The numbers that follow are not calculations or measurements: all are machine-learned estimates of what the specified method would give. Some random noise has been added.

As for Ir(001)/rock salt-type VN(110) with Ti at 0.85 monolayer coverage between film and substrate (remark: this method has passed no lab check, and failed one on pairs that react), the work of adhesion (energy per area to part the interface into relaxed surfaces, leaving the impurity where the energy is lower) with ML-estimated r2SCAN+rVV10 comes out at 5.33 J/m2.
For Mn substituting for Si and the S interstitial on neighbouring sites in SiGe, the ML-estimated HSE06 association energy (energy released on pairing, with all species neutral) is 1.6 eV.
For a system consisting of the Mg(0001)/FeB-type TiB(210) junction incorporating a sheet density of 6.4e14 H atoms per cm² (remark: not checked against measurements), the ML-estimated r2SCAN work of separation (relaxed separated slabs minus the joined interface, per unit area, with the impurity on its preferred side) is about 1.43 J/m2.
Within the ML-estimated HSE06 approximation, the pair dissociation energy (energy needed to split the neutral pair into isolated neutral defects) for the Co interstitial and a single Al vacancy side by side in AlAs takes the value 4.8 eV.
In the case of a film of Ir(111) on V-ended aluminium diboride-type VB2(0001) with 3.7e14 atoms/cm² of O at the interface (remark: this method has passed no lab check, and failed one on pairs that react), the relaxed work of separation (impurity left on the energetically preferred surface) from ML-estimated r2SCAN+rVV10 is 3.6 J/m2.
ML-estimated HSE06 | a vacancy whose nearest neighbours include one Te and two As in Ge (remark: all defects neutral) | total cluster binding energy | 5.9 eV
As for a film of Mg(0001) on rock salt-type TiN(001) with 1.33 ML of O at the interface (remark: not checked against measurements), the interfacial work of separation with ML-estimated r2SCAN comes out at 1.9 J/m2.
The ML-estimated r2SCAN data give the interface segregation energy for the Te-on-Si substitution at the boundary between Si(001) and a film of Er2Pt (remark: an idealized interface) as about -3.0 eV.
Checked the ML-estimated r2SCAN best-site segregation energy for interstitial Pd at the boundary between SiGe(001) and a film of amorphous Ti0.8B0.2O1.63N0.18 (remark: an idealized interface; a learned potential made the glass) and got about -0.56 eV.
What does ML-estimated r2SCAN give for the interfacial segregation energy (energy at the preferred interface site, taking the semiconductor interior as zero) of the C-on-Si substitution at the boundary between Si(111) and a film of Ca2N (remark: an idealized interface)? -0.6 eV.
As for the Ce(111)/rock salt-type ZrC(001) stack with O at a dose of 1.4e15 cm^-2 between the layers (remark: not checked against measurements), the work of adhesion (energy per area to part the interface into relaxed surfaces, leaving the impurity where the energy is lower) with ML-estimated r2SCAN comes out at 1.3 J/m2.
For one Zr atom in an interstitial position at the buried interface of Fe3Si (D03)-covered SiGe(110) (remark: an idealized interface), the segregation energy per atom (most stable interface position minus a position inside the semiconductor) expected from ML-estimated r2SCAN is about -2.6 eV.
